# Values estimated by a neural network

Within ML-r²SCAN, monoclinic HfAu₄Zn (space group C2/m, monoclinic) is found to have an electron-phonon resistivity at 300 K of 17.8 micro-ohm cm. Within ML-PBEsol + spin-orbit coupling, tetragonal Ni₉AlAs₂ (space group P4/mmm, tetragonal) is found to have an electron-phonon resistivity at 300 K of 40.1 micro-ohm cm. Within ML-r²SCAN, cubic SnNi₂Al (space group Fm3̄m, cubic) is found to have an electron-phonon resistivity at 300 K of 12.0 micro-ohm cm. Within ML-r²SCAN, Ag3SbTe2 (space group P-3m1) is found to have an electron-phonon resistivity at 300 K of 40.2 micro-ohm cm. trigonal Zr₄NbTe₄ (space group P312, trigonal) was studied in ML-PBEsol + spin-orbit coupling, where its electron-phonon resistivity at 300 K equals 83 micro-ohm cm. Within ML-r²SCAN, monoclinic SrCaNiAs₄Pt (space group P2/m, monoclinic) is found to have an electron-phonon resistivity at 300 K of 50 micro-ohm cm. cubic Ba₁₅Sr₅Zn₁₅Ni₅Pd₄ (space group Fm3̄, cubic) was studied in ML-r²SCAN, where its electron-phonon resistivity at 300 K equals 141 micro-ohm cm. trigonal Ti₂₅Nb₁₀Cu₂Rh₃ (space group P3m1, trigonal) was studied in ML-PBEsol + spin-orbit coupling, where its electron-phonon resistivity at 300 K equals 170 micro-ohm cm.